Values estimated by a neural network for possibly hypothetical materials (not simulated directly).

Fr2PdF6 [Fm-3m], (110) surface, from the bulk band edges / ML-r2SCAN+rVV10 / ionization potential 8.25 eV
ZnBeS₂(100) surface [F4̄3m, #216], from the bulk band edges / ML-r2SCAN+rVV10 / ionization potential 5.97 eV
SrF₂(110) surface [Fm3̄m, #225], from the bulk band edges / ML-r2SCAN meta-GGA / ionization potential 7.57 eV
MgBe2Zn3Hg2S8 [P1], (110) surface, from the bulk band edges / ML-HSE06 hybrid DFT / ionization potential 6.71 eV